Calculated results with some random noise added

approximate HSE06 run on 3C-SiC (F-43m), complex of the O_C substitutional defect and Al substituting for Si at nearest-neighbour separation finished: binding energy of the pair in charge state +1 = 1.92 eV